formula & symmetry & system & theory & remark & result \\
\hline
cerium(IV) oxide (CeO$_2$) & No. 52 & - & ML-r2SCAN & - & average electron effective mass 22.5 m₀ \\
(112)-oriented Sr$_3$Hf$_2$O$_7$ surface & No. 139 & from the bulk band edges & ML-HSE06 & - & ionisation energy 5.11 eV \\
non-crystalline In$_2$O$_3$-ZnO-Ga$_2$O$_3$ (37.5 mol% In$_2$O$_3$ and 9.6 mol% Ga$_2$O$_3$, balance ZnO) & - & - & ML-r2SCAN+rVV10 & a learned potential made the glass & formation energy E$_f$ -1.73 eV atom⁻¹ \\
amorphous Si57Y25Sc18 oxynitride with 23% N & - & - & ML-r2SCAN & a learned potential made the glass & energy of formation -2.81 eV atom⁻¹ \\
germanium oxide (GeO$_2$) & No. 71 & (001) facet & ML-r2SCAN & - & surface energy 0.94 J/m² \\
Ta$_4$Si & No. 198 & - & ML-r2SCAN & - & predicted bandgap 0.00 eV \\
Sc5Ti6C4 & P-3m1 & (01-11) surface & ML-r2SCAN & - & workfunction 3.42 eV \\
(100)-oriented Sr$_3$MgRh$_3$ surface & No. 63 & - & ML-r2SCAN & - & workfunction 2.86 eV \\
InSbF4 & P21/c & - & ML-HSE06 & - & predicted bandgap 3.89 eV \\
Ba$_2$LaAg$_5$Se$_6$ & No. 12 & Se vacancy ($\mathrm{V_{Se}}$) diffusion, ion charge: -2, path: the easiest & ML-r2SCAN+rVV10 on a learned potential's paths & - & migration barrier 1.03 eV \\
InGe$_2$As$_2$Pd$_3$ & No. 206 & - & ML-r2SCAN & - & compression modulus 108 GPa \\
B$_2$O$_2$S & No. 14 & substitutional Cd impurity at the B site ($\mathrm{Cd_{B}}$) & an ML model of the study of a defect (r2SCAN, against HSE06's band edges, with one trapped carrier's self-interaction removed) & further charges may be stable & E$_f$(defect) at E$_F$ = (E$_V$ + E$_C$)/2 for the most favorable chemical potentials 2.81 eV \\
Ag(100)–BiOI monolayer interface & - & - & ML-r2SCAN+rVV10 with HSE06 band edges & this method failed a lab check & Schottky barrier Φ$_n$ -0.57 eV \\
amorphous Si53Y25Al22 oxynitride with 35% N & - & - & ML-r2SCAN & a learned potential made the glass & energy of formation -2.48 eV atom⁻¹ \\
Ca2RhAu2 & C2/m & - & ML-r2SCAN & - & ω$_p$ 3.24 eV \\
VP/AlGaN$_2$(10$\bar{1}$0) interface & - & - & ML-r2SCAN & - & interface energy 2.07 J/m² \\